README: all listed values are machine-learned estimates of what the stated method would give and should not be cited as calculations or measurements. Some random noise has been added.

The value we adopt for the ML-r2SCAN best-site segregation energy (interface minus semiconductor interior) of a single Fe interstitial at the Ta2AlC (MAX phase)/Si(111) interface (remark: an idealized interface) is -2.37 eV.
The ML-HSE06 prediction for the defect-pair binding energy of a pair of adjacent defects in SrTiO3 (I4/mcm) comprising the O monovacancy and an extra Zn atom between lattice sites (remark: all defects neutral) is 1.5 eV.
For H at an interstitial site held at a monovacancy with one Al substituted in its first shell in silicon (remark: all defects neutral), we find the ML-HSE06 interstitial-to-cluster binding energy to be 2.44 eV.
When the nearest-neighbour configuration of one C atom in an interstitial position and the Au_i defect in Hf0.5Zr0.5O2 in hafnia's polar orthorhombic form, with Hf and Zr in alternate (001) planes is treated with ML-HSE06, the binding energy (drop in energy from two distant neutral defects to one neutral pair) is 0.7 eV.
With ML-HSE06, the pair binding strength (energy by which the neutral pair lies below its separate neutral constituents) for the 1NN complex of an interstitial Cr atom with one Cr atom in an interstitial position in Si (Fd-3m) is about 0.85 eV.
What does ML-r2SCAN give for the relaxed film-substrate work of separation of Os(0001) deposited over an amount of B equivalent to 0.44 ML on B-ended aluminium diboride-type NbB2(0001) (remark: not checked against measurements)? 2.76 J/m2.
